Learned estimates of DFT results.

Q: What does ML-r2SCAN meta-GGA give for CsYSn4Te10 in Fddd?
A: The net spin moment is 0.00 Bohr magnetons per atom.

Task: estimate the ML-r2SCAN meta-GGA result for Rb2NaC6N9 in P63/m.
Answer: estimated bandgap volume deformation potential αV -1.6 eV

Task: estimate the ML-HSE06 hybrid DFT result for GaFeCoP2W2O14 in C2.
Answer: estimated smallest direct band-gap energy Eg,dir 2.0 eV

Q: What does ML-r2SCAN meta-GGA give for triclinic CuTlF6 in P-1?
A: The largest atomic magnetic moment is 1.1 Bohr magnetons.